These calculated values have been blurred a little, so none is exact

Task: estimate the approximate HSE06 result for the Mg–La complex (Mg_{Hf}–La_{Hf}) in ferroelectric orthorhombic HfO2.
Answer: complex binding energy (La_{Hf}^{-1} + Mg_{Hf}^{-2} → (La_{Hf}–Mg_{Hf})^{-3}, positive if bound) 0.33 eV

Q: What does approximate HSE06 give for C on Si's site next to interstitial C in 4H-SiC (P63mc)?
A: The complex binding energy (C_{Si}^{0} + C_{i}^{-1} → (C_{Si}–C_{i})^{-1}, positive if bound) is 3.65 eV.